Estimates, from a fitted model

ML-estimated band gap [electronvolts]:
EuSb2O4 | 1.93
CsRu0.22W1.78O6 | 2.24
Sr2ZnSe3 | 2.80
Zn3Cs2P4O14 | 6.08
Zn1.18Cd1.82P2 | 0.92
Sr0.8Ba0.2NbO2N | 2.03
Cs2Zn0.9Hg0.1Sn3Se8 | 2.04
In0.98Al0.02Sb | 0.24
Eu0.7Zn0.3Se | 2.16
La1.54W3Rh0.46O12 | 2.70
MnZnN2 | 1.25
LaSeBr | 2.88
Sr10Ge16B6O51 | 5.27
Hf0.1Ti0.9Se2 | 0.08
Rb2BaSiO4 | 5.52
In0.84Ga0.16As0.2P0.8 | 1.38